Calculated results with some random noise added

When vanadium hopping between interstitial positions in HfO2 in Pca2_1 (polar orthorhombic, q=+5) is calculated with approximate hybrid DFT (HSE06), the ΔE_m ([0 0 1] direction) is 1.81 eV.